glassy 65.3La2O3-34.7HfO2 (mol%) was studied in ML-r2SCAN+rVV10 (remark: a learned potential made the glass), where its density (d) equals 6.9 g/cm^3.
Within ML-r2SCAN, the (10-1) facet of strontium manganese fluoride (SrMn2F8) in C2 (from the bulk band edges) is found to have an IP of 7.5 eV.